Estimates, from a fitted model

Columns: ML-estimated refractive index; ML-estimated Debye temperature [K]
rubidium hexafluorotitanate (Rb2TiF6) 1.46 250
CsCa0.99Tm0.01Br3 (Pm-3m) 1.69 160
TbClO4 1.65 300
Lu2NbO7Y 2.08 440
C2ClMgNa3S6 1.86 260
NiH4(ClSe)2 2.07 220
La2.33Ho0.67NbO7 2.12 410
ammonium copper trifluoride (NH4CuF3) 1.52 350
NaHoSiO4 1.69 480
Mg2O12Rb2Se3 (P2_13, #198) 1.60 340
Rb2Ba2S3O12 1.58 290
HgTe4Y2 (Fd-3m, #227) 3.03 160
GdKO8S2 1.61 360
Rb2Mg1.94Ba0.06S3O12 1.54 390
O20Pr12Ti 2.10 380
Cr3Cs2Cu2O12 1.93 230
NaO3F 1.48 310
Ho3Li3O16Si5 1.70 530
Al4BaO7 1.67 520
Br4FeH2 1.87 170
Rb2Sn0.5Pb0.5Cl6 1.69 140
Rb1.9K0.1Hf3OF12 1.52 290
zirconium nitride fluoride (ZrNF) 2.35 510
H12O12Sc2Sr3 1.66 420